ML-r2SCAN, quasi-harmonic to first order predicts that Sc₆MgCo₂ (space group Immm) has a mean linear thermal expansion at 300 K by r2SCAN of 12 10⁻⁶/K.

ML-r2SCAN, quasi-harmonic to first order predicts that Y₁₂GaGe₁₈Os₂₁W₃ (space group P6̄2m) has a mean linear thermal expansion at 300 K by r2SCAN of 7 10⁻⁶/K.

ML-r2SCAN, quasi-harmonic to first order predicts that K₂Sc₂SnO₆ (space group C2/m) has a mean linear thermal expansion at 300 K by r2SCAN of 11 10⁻⁶/K.

ML-DFT (r2SCAN) predicts that NiF2 (space group P42/mnm) has a mean linear thermal expansion at 300 K of 10 ppm/K.

ML-DFT (r2SCAN) predicts that HfFe₆Al₆ (space group P6/mmm) has a mean linear thermal expansion at 300 K of 10 ppm/K.

ML-r2SCAN, quasi-harmonic to first order predicts that La₅Ag₂Ga₂ (space group C2/m) has a mean linear thermal expansion at 300 K by r2SCAN of 13 10⁻⁶/K.

ML-r2SCAN, quasi-harmonic to first order gives MnPd₇ (space group Cmmm) a mean linear thermal expansion at 300 K by r2SCAN of 12 10⁻⁶/K.

ML-DFT (r2SCAN) predicts that La₃RuPb (space group P6₃/mmc) has a mean linear thermal expansion at 300 K of 12 ppm/K.

ML-r2SCAN, quasi-harmonic to first order gives In₈Co₃B₈Ru₃ (space group Pbcm) a mean linear thermal expansion at 300 K by r2SCAN of 10 10⁻⁶/K.

ML-r2SCAN, quasi-harmonic to first order predicts that La₃MgSi₃Cl₃O₁₀ (space group Ibam) has a mean linear thermal expansion at 300 K by r2SCAN of 8 10⁻⁶/K.

ML-r2SCAN, quasi-harmonic to first order gives MoCo₂Ir (space group Cmcm) a mean linear thermal expansion at 300 K by r2SCAN of 8 10⁻⁶/K.

ML-DFT (r2SCAN) predicts that Ru₃In (space group Fm3̄m) has a mean linear thermal expansion at 300 K of 10 ppm/K.

ML-r2SCAN, quasi-harmonic to first order predicts that NbTaC2 (space group R-3m) has a mean linear thermal expansion at 300 K by r2SCAN of 6 10⁻⁶/K.

ML-DFT (r2SCAN) predicts that CaLaSi2 (space group P-6m2) has a mean linear thermal expansion at 300 K of 12 ppm/K.

ML-r2SCAN, quasi-harmonic to first order gives CaCo₆Si₄ (space group P6̄m2) a mean linear thermal expansion at 300 K by r2SCAN of 10 10⁻⁶/K.

ML-DFT (r2SCAN) predicts that LaNi₃Ge₂ (space group P6₃/mmc) has a mean linear thermal expansion at 300 K of 12 ppm/K.